Machine-learning estimates, not calculations

monoclinic ZrO2, +1 state of diffusing B interstitials by surrogate r2SCAN → rate-limiting migration barrier 1.3 eV
TiSi2, Pt on Si moving with a neighbouring V_Si, C54 by ML-r2SCAN → diffusion barrier 1.47 eV
Ga2O3, -1 state of P_O with a neighbouring V_O, β-phase by ML-predicted r2SCAN → diffusion barrier 3.74 eV
HfO2 [P21/c], N migration by the interstitial mechanism, monoclinic, charge +3 by ML-predicted HSE06 → migration barrier 1.94 eV
fluorite CaF2, interstitial Al atoms [-1] by ML-HSE06 → activation energy for migration 0.92 eV
Ag, O_Ag–V_Ag complex, fcc by ML-predicted r2SCAN → hopping barrier for long-range diffusion 0.46 eV
ZnTe [F-43m], Zn-site W with an adjacent Zn vacancy, q = +2, zinc-blende by surrogate r2SCAN → migration barrier 1.89 eV
4H-SiC, interstitial Sn [+4] by ML-HSE06 → kinetic barrier to long-range diffusion 3.19 eV
AlN [P63mc], Si migration by the vacancy mechanism, wurtzite, on N's site, paired with a vacancy of N, charge 0 by ML-predicted HSE06 → migration barrier 5.05 eV
fcc Cu, B_Cu + V_Cu complex by estimated r2SCAN → energy barrier for diffusion (excluding formation) 0.97 eV
ZnO [P63mc], cobalt migration by the interstitial mechanism, wurtzite, charge +1 by ML-estimated HSE06 → diffusion barrier 0.81 eV
bulk 2H-WS2, +1 state of Bi in interstitial configuration by estimated HSE06 → migration enthalpy 1.32 eV
Ni [Fm-3m], cadmium hopping via vacancies, fcc, on Ni's site, paired with a vacancy of Ni by estimated r2SCAN → migration energy 1.35 eV
TaC [Fm-3m], vacancy-mediated S diffusion, rock-salt, on Ta's site, paired with a vacancy of Ta by estimated r2SCAN → diffusion barrier 5.04 eV
rhombohedral YOF [R-3m], interstitial vanadium diffusion, q=0 by ML-DFT-HSE06 → migration barrier 1.86 eV
TaN [P-6m2], vacancy-mediated Co_N (V_N partner), WC-type by ML-predicted r2SCAN → migration enthalpy 4.79 eV